Predictions of a model fitted to DFT for possibly hypothetical materials (not simulated directly)

ML-r2SCAN+rVV10 gives monoclinic KZnBrF$_2$ [No. 8] an E$_{CB2}$ − E$_{CB1}$ of 2.8 eV.
ML-r2SCAN+rVV10 gives P13H11F2ClO3S2 [P-1] an E$_{CB2}$ − E$_{CB1}$ of 0.1 eV.